ML estimates.

Y₂Ni₃AuSn₄ (P-4m2)
functional: ML-r²SCAN
shear modulus μ: 29.4 GPa